# Output of a DFT surrogate for real and hypothetical materials (not calculations)

ML-r2SCANh run on Li16Nb15SbO48 (Cm) finished: formation energy = -2.72 eV per atom
ML-r2SCAN+rVV10 with HSE06 band edges run on Hf (0001) coating on CaCO3 (10−14) finished: electron barrier = 2.46 eV
ML-r2SCAN on a learned potential's paths run on Y2MnB6 (Pbam), yttrium vacancy hopping, path: the easiest finished: migration barrier = 2.94 eV
ML-r2SCAN run on LaYEr2Mg2Si4 (Amm2) finished: formation energy = -0.71 eV per atom
ML-r2SCAN+U run on V3O7 (trivanadium heptaoxide) (C2/c) finished: hole mass = 8.2 m_e
ML-r2SCAN run on ZnY2SnN4 (I-4) finished: electronic permittivity by r2SCAN = 6.41
ML-r2SCAN+rVV10 run on R-3m Ti5Al2C3(0001) on Cmce Bi2TeO6(010) (remark: this method failed a lab check) finished: work of separation = 5.59 J/m²
ML-GW (G0W0@r2SCAN) run on CaMgCu2Ni4O8 (C2/c) finished: predicted band gap = 2.04 eV